Estimated by a model fitted to DFT

| Compound | Symmetry | Case | Method | Remark | Result |
|---|---|---|---|---|---|
| theta-Al2O3 | - | tellurium at an oxygen site next to an extra, interstitial fluorine atom | surrogate HSE06 | shallow levels aren't counted | ε(+2/+1) − E_V 1.25 eV |
| o-HfO2 | Pca21 | nearest-neighbor pair of substitutional zirconium on the hafnium sublattice and iron on the hafnium site | surrogate HSE06 | shallow levels aren't counted | ε(+1/0) referenced to the valence band edge 0.89 eV |
| low quartz (SiO2) | - | complex of Ca in place of one Si atom and F on the O site | ML-estimated HSE06 | shallow levels aren't counted | transition level for -1/-3 relative to the VBM 7.48 eV |
| monoclinic ZrO2 | - | Y at a site normally held by Zr with the In_Zr substitutional defect as its nearest neighbour | ML-HSE06 | shallow levels aren't counted | energy of the 0/-2 transition above the valence band top 1.17 eV |
| c-BN | - | Cu_B-Zn_B pair | ML-predicted HSE06 | shallow levels aren't counted | transition level above valence band (0/-1) 1.09 eV |
| β-Ga2O3 | - | C on O's site next to Ge on Ga's site | ML-estimated HSE06 | shallow levels aren't counted | thermodynamic +1/0 level above the valence band 3.14 eV |
| wurtzite AlN | P63mc | K on Al's site next to Zn on Al's site | surrogate HSE06 | shallow levels aren't counted | ε(-2/-3) above the valence band maximum 2.8 eV |